Rough figures, taken from calculations and perturbed at random.

Checked the approximate DFT (r2SCAN) upper-bound estimate of the three-dimensional migration energy barrier for lithium diffusing interstitially in gallium nitride (q = +1) and got 1.73 eV.
Approximate DFT (r2SCAN) puts the upper-bound estimate of the three-dimensional migration energy barrier for zinc diffusing interstitially in monoclinic zirconium dioxide (P2_1/c, q = 0) at about 2.83 eV.
The approximate DFT (r2SCAN) functional places the upper-bound migration energy E_m parallel to the (0 1 0) plane for boron diffusing interstitially in ordered ferroelectric HZO (Pc, q = -1) at 1.82 eV.
Checked the approximate DFT (r2SCAN) upper-bound estimate of the three-dimensional migration energy barrier for sulfur diffusing interstitially in ordered ferroelectric HZO (Pc, q = +2) and got about 1.22 eV.
Within approximate DFT (r2SCAN), the upper-bound estimate of the three-dimensional migration energy barrier for nitrogen diffusing interstitially in θ-aluminum oxide (C2/m, q = -1) comes to 3.5 eV.
Modelling boron diffusing interstitially in ordered zinc-blende GaInAs2 (P-4m2, q = +1) with approximate DFT (r2SCAN), one finds that the upper-bound estimate of the three-dimensional migration energy barrier is 1.3 eV.
The approximate DFT (r2SCAN) number for the upper-bound estimate of the three-dimensional migration energy barrier of sulfur diffusing interstitially in rhombohedral yttrium oxyfluoride (R-3m, q = -2) (remark: In r2SCAN a form with the displaced host atom further from the guest, or the host further rearranged, lies up to 0.2 eV below the lowest compact form) is about 2.28 eV.
The approximate DFT (r2SCAN) upper-bound estimate of the three-dimensional migration energy barrier for platinum diffusing interstitially in zircon-type ZrSiO4 (I4_1/amd, q = +2) is about 2.43 eV.
This section concerns Sn migration by the interstitial mechanism in YOF (R-3m, rhombohedral, charge +4) (remark: The r2SCAN search in the smaller supercell gave a path whose top lies 0.7 eV above this path's highest saddle in that same cell; In r2SCAN a form with the displaced host atom further from the guest, or the host further rearranged, lies up to 0.1 eV below the lowest compact form; In r2SCAN the search met a form with two or more host atoms on other elements' sites, 3.7 eV under the path's top; The r2SCAN search in 96 sites also met a path whose top is at only about 2.3 eV; The lowest form's or the saddle's largest moves, in the smaller cell and then in HSE06, add up to over 0.8 Å, so HSE06's value is less sure), whose upper-bound estimate of the three-dimensional migration energy barrier in approximate DFT (r2SCAN) is about 4.7 eV.
The approximate DFT (r2SCAN) upper-bound estimate of the three-dimensional migration energy barrier for zirconium diffusing interstitially in monoclinic hafnia (P2_1/c, q = +4) is about 2.4 eV.
The approximate DFT (r2SCAN) number for the upper-bound estimate of the three-dimensional migration energy barrier of F migration by the vacancy mechanism in GaN (P63mc, wurtzite, on N's site, paired with a vacancy of N, charge +3) (remark: The guest and the vacancy have formal charges of one sign, so they may repel, and be kept together only by the definition) is 4.1 eV.
Here the upper-bound migration energy E_m parallel to the (1 0 0) plane for vacancy-mediated fluorine diffusion on the nitrogen sublattice in orthorhombic disilicon dinitride oxide (Cmc2_1, q = +3) (remark: r2SCAN's barrier changed by -0.31 eV from the smaller supercell to the larger, so it may not be converged in the cell's size; The guest and the vacancy have formal charges of one sign, so they may repel, and be kept together only by the definition; At the highest saddle the closed shell isn't the lowest electronic state) is given by approximate DFT (r2SCAN) as 4.3 eV.
